Task: estimate the ML-r2SCAN+rVV10 result for monoclinic BiSb₇Au₁₆S₁₆ (C2).
Answer: shear modulus of elasticity 10.8 GPa

Task: estimate the ML-DFT (r2SCAN) result for cubic HfCIrIn (F-43m) (remark: without LO-TO splitting).
Answer: ω_max(Γ) 567 cm^-1

Q: What does ML-DFT (r2SCAN) give for a (211) slab of cubic strontium pyroniobate (Sr₂Nb₂O₇) (Fd-3m)?
A: The VBM depth below vacuum is 4.89 eV.

Q: What does ML-DFT (r2SCAN) give for tetragonal Zr₂CoNi₃Si₄ (P-4m2)?
A: The predicted VBM–CBM gap is 0.00 eV.

Task: estimate the ML-DFT (r2SCAN) result for a (100) slab of tetragonal Zn₃Mn (P4/mmm).
Answer: γ_surf 1.28 J m-2

Q: What does ML-DFT (r2SCAN) give for ScHf3Si4 (Pm)?
A: The room-temperature resistivity is 29.5 μΩ·cm.

Task: estimate the ML-r2SCAN with HSE06 band edges result for S vacancy in Mg3Cu3P2S8 (P1) (in the growth that favours it most) (remark: further charges may be stable).
Answer: ΔHf (EF = E_VBM + Eg/2) 1.64 eV

Task: estimate the ML-r2SCAN with HSE06's shift result for a-Sc–Al–B–O (17.2 at.% Sc, 12.8 at.% Al, 10 at.% B and 60 at.% O) (remark: a learned potential made the glass; this method failed a lab check).
Answer: predicted optical gap E_opt from Tauc extrapolation 5.82 eV

Task: estimate the ML-DFT (r2SCAN) result for trigonal Cu₂RhO₂F (P-3m1) (remark: without LO-TO splitting).
Answer: ω_max(Γ) 651 cm^-1

Task: estimate the ML-hybrid DFT (HSE06) result for rhombohedral CsGaSi₇Te₁₂ (R3).
Answer: predicted VBM–CBM gap 2.39 eV

Q: What does ML-r2SCAN+rVV10 with HSE06 band edges give for substitutional nitrogen on the sulfur site (N_S) in rhombohedral magnesium thioaluminate (MgAl₂S₄) (R-3m) (remark: further charges may be stable)?
A: The ε(0/-) − Ev is 0.70 eV.

Task: estimate the ML-hybrid DFT (HSE06) result for a (0001) slab of rhombohedral TlDyTe₂ (R-3m) (from the bulk band edges) (remark: 4f levels left out).
Answer: VBM depth below vacuum 3.34 eV

Q: What does ML-HSE06 with spin–orbit coupling give for the In₀.₃₇₅Al₀.₁₈₇₅Ga₀.₄₃₇₅As/AlAs₀.₆₈₇₅Sb₀.₃₁₂₅ heterojunction, (110) orientation, at the in-plane lattice constant of InP (remark: this method failed a lab check)?
A: The electron barrier from the first layer into the second layer is 0.65 eV.

Task: estimate the ML-rev-vdW-DF2 result for a (11-28) slab of hexagonal CaZr₂S₃ (P6₃/mmc).
Answer: work function φ 3.25 eV

Task: estimate the ML-DFT (r2SCAN) result for amorphous Pb57Si32Zr11 oxide (remark: a learned potential made the glass).
Answer: εs 16.0

Q: What does ML-r2SCAN+rVV10 with HSE06 band edges give for a tetragonal TiAl₃(101) contact on tetragonal YVO₄(100) (remark: this method failed a lab check)?
A: The ΦBn is 0.38 eV.

Task: estimate the ML-DFT (r2SCAN) result for a-Hf–Al–B–O (21.4 at.% Hf, 10.7 at.% Al, 3.6 at.% B and 64.3 at.% O) (remark: a learned potential made the glass).
Answer: εs 14.7

Q: What does ML-r2SCAN+rVV10 with HSE06 band edges give for a selenium vacancy defect (Vac_Se) in cubic Ge₃Sc₂Se₆ (P-43m) (in the growth regime where the defect forms most readily) (remark: further charges may be stable)?
A: The ΔHf (EF = E_VBM + Eg/2) is 2.27 eV.

Task: estimate the ML-DFT (r2SCAN) result for the a-Al₂O₃–Cu₃Au interface (remark: a learned potential made the glass).
Answer: work of separation W_sep without relaxation 0.94 J m-2

Task: estimate the ML-r2SCAN with hybrid band edges result for amorphous B0.5Ti0.5O1.07N0.46 on 4H-SiC (remark: a learned potential made the glass; this method failed a lab check).
Answer: ΔEc (barrier for electrons) -0.03 eV

Q: What does ML-DFT (r2SCAN) give for the Ag host with La solute at T = 700 K?
A: The Gibbs free energy of grain boundary segregation is -0.91 eV.

Q: What does ML-DFT (r2SCAN) give for trigonal BaScSi₄SbO₁₃ (P31m) (remark: without LO-TO splitting)?
A: The ω_max(Γ) is 1123 cm^-1.

Q: What does ML-DFT (r2SCAN) give for Nb₄SiC₃ MAX phase?
A: The mean linear CTE at room temperature is 6.4 10⁻⁶/K.

Task: estimate the ML-DFT (r2SCAN) result for a (112) slab of tetragonal CoPt₅As (P4/mmm).
Answer: work function φ 5.31 eV